| Formula | Space group | Case | Method | Remark | Result |
|---|---|---|---|---|---|
| La3GaO6 | Cmc2_1 | Pr-for-La substitution (Pr_La), growth conditions giving the lowest defect formation energy | ML-r2SCAN with HSE06 band edges | further charges may be stable | E_form (E_F at midgap) 0.06 eV |
| BTaO4 | C2/m | N-for-O substitution (N_O), growth conditions giving the lowest defect formation energy | ML-r2SCAN with HSE06 band edges | further charges may be stable | E_form (E_F at midgap) 2.21 eV |
| Bi4Cu4S9 | Pnma | Sb-for-S substitution (Sb_S), growth conditions giving the lowest defect formation energy | ML-r2SCAN with HSE06 band edges | further charges may be stable | E_form (E_F at midgap) 1.20 eV |
| BaSc2Te4 | Pnma | interstitial H | an ML model of the study of a defect (r2SCAN+rVV10, against HSE06's band edges) | further charges may be stable | mid-gap defect formation energy in the most favourable chemical-potential limit 1.80 eV |
| Mg3N2 | Ia-3 | Cu-for-Mg substitution (Cu_Mg), growth conditions giving the lowest defect formation energy | ML-r2SCAN with HSE06 band edges | further charges may be stable | E_form (E_F at midgap) 2.38 eV |
| TeSe2 | R-3m | H interstitial (H_i), growth conditions giving the lowest defect formation energy | ML-r2SCAN+rVV10 with HSE06 band edges | further charges may be stable | E_form (E_F at midgap) 0.84 eV |
| HgIn2S4 | I4_1/acd | H interstitial (H_i), growth conditions giving the lowest defect formation energy | ML-r2SCAN+rVV10 with HSE06 band edges | further charges may be stable | E_form (E_F at midgap) 0.52 eV |
| GaSb | F-43m | vanadium-for-Ga substitution, growth conditions giving the lowest defect formation energy | ML-r2SCAN+rVV10 with HSE06 band edges | further charges may be stable | E_form (E_F at midgap) 1.28 eV |
| Cu2HgGeTeS3 | Cm | Cr-for-Cu substitution (Cr_Cu) | an ML model of the study of a defect (r2SCAN, against HSE06's band edges) | further charges may be stable | mid-gap defect formation energy in the most favourable chemical-potential limit 1.40 eV |
| B2Te5 | C2/m | Te vacancy, in the growth that favours it most | ML-r2SCAN+rVV10 with HSE06 band edges | further charges may be stable | E_form (E_F at midgap) 1.55 eV |
| CdRuS3 | Cmcm | Cd monovacancy (V_Cd), growth conditions giving the lowest defect formation energy | ML-r2SCAN with HSE06 band edges | further charges may be stable | E_form (E_F at midgap) 0.71 eV |
| Li(SeO3)(OH) | P-1 | Mn-for-Li substitution (Mn_Li), growth conditions giving the lowest defect formation energy | ML-r2SCAN with HSE06 band edges | further charges may be stable | E_form (E_F at midgap) 1.68 eV |